Estimated by a model fitted to DFT

Hf0.5Zr0.5O2 in hafnia's polar orthorhombic form, with Hf and Zr in alternate (001) planes, Al_Zr-W_Hf complex
functional: estimated HSE06
remark: shallow levels aren't counted
location of ε(-1/-2) above the valence band edge: 4.86 eV

bixbyite Y2O3, Al on Y's site next to Li on Y's site
functional: ML-HSE06
remark: shallow levels aren't counted
0/-2 level relative to the VBM: 1.66 eV

wurtzite AlN, Re on the Al site next to Zn at an Al site
functional: ML-estimated HSE06
remark: shallow levels aren't counted
ε(+2/+1) referenced to the valence band edge: 0.85 eV

h-BN, interstitial Co next to interstitial H
functional: ML-predicted HSE06
remark: shallow levels aren't counted
thermodynamic charge transition level (+2/+1) from the valence band: 0.63 eV

α-quartz SiO2, Na at a site normally held by Si directly beside one Mg atom in place of a host Si atom
functional: ML-HSE06
remark: shallow levels aren't counted
transition level above valence band (-3/-4): 5.15 eV

β-Si3N4, nearest-neighbor pair of interstitial H and As replacing a N atom
functional: ML-HSE06
remark: shallow levels aren't counted
position of the +1/-1 level above the VBM: 3.27 eV

monoclinic HfO2, Na at a Hf site next to a Sn atom occupying a Hf site
functional: ML-predicted HSE06
remark: shallow levels aren't counted
energy of the -1/-3 transition above the valence band top: 1.73 eV

zinc-blende CdTe (F-43m), C_Te substitution paired with a vacancy on the Cd site
functional: ML-estimated HSE06
remark: shallow levels aren't counted
location of ε(-2/-3) above the valence band edge: 1.29 eV

wurtzite GaN, single In atom replacing Ga and a single As atom replacing Ga on neighbouring sites
functional: ML-HSE06
remark: shallow levels aren't counted
+2/0 level, VBM-referenced: 2.49 eV

alpha-quartz GeO2, pair made of vanadium in an interstitial position and Mg at the Ge position
functional: ML-HSE06
remark: shallow levels aren't counted
transition level above valence band (0/-1): 4.3 eV

beta-Ga2O3 (C2/m), Ta on Ga's site next to Ti on Ga's site
functional: estimated HSE06
remark: shallow levels aren't counted
E(+2/+1) − E_VBM: 3.27 eV

4H-SiC, Ge on the Si sublattice adjacent to one H atom in an interstitial position
functional: surrogate HSE06
remark: shallow levels aren't counted
thermodynamic +1/-1 level above the valence band: 1.85 eV

alpha-Al2O3 (R-3c), single Cd atom replacing Al in the first coordination shell of substitutional Lu on the Al site
functional: surrogate HSE06
remark: shallow levels aren't counted
position of the 0/-1 level above the VBM: 1.21 eV

cuprite (Cu2O), 1NN complex of Ta substituting for Cu with the Be_i defect
functional: ML-HSE06
remark: shallow levels aren't counted
+2/+1 ionization level above the VBM: 1.2 eV

rutile (TiO2), O vacancy beside a Fe_Ti substitution
functional: estimated HSE06
remark: shallow levels aren't counted
position of the +2/+1 level above the VBM: 1.01 eV

2H-WS2, nearest-neighbor pair of an O atom occupying a S site and Be in place of one W atom
functional: estimated HSE06
remark: shallow levels aren't counted
transition level above valence band (0/-1): 0.29 eV